Estimates, from a fitted model

Each compound, then its ML-estimated band gap [eV]
Rb2SnBr5.4I0.6: 2.2
AgMgP: 0.8
Bi13S17I3: 1.1
K4MnPtBr15: 1.6
Zn0.0485Mg0.9215Ga1.98O4: 5.4
BeSi2Ag6SnS10: 2.2
Cs3Sb0.6Bi1.4Cl9: 2.9
Ba4Hf0.7Ti0.3As4: 0.75
Ga0.9Fe0.1LuTeO6: 3.3
SrNb2P2O11: 3.5
Cs2NaBiCl5.88F0.12: 3.3
Ba2V2Mo2O11: 1.5
Rb2ZnSn3S8: 2.6
Na3Ca3In6AgS14: 2.5
IrOSe: 0.9
Ge2Ru: 0.36
GaN0.97Sb0.03: 2.6
Ba3Bi2MoO9: 2.4
BaNbNSe2: 0.9
Tb6Te5S6: 1.2
Ga0.3Y0.7BiTeO6: 3.4
La3CoAl0.9In0.1S7: 1.8
Pbcn Na5GaTe4: 2.0
R3 H2HfTeO6: 3.9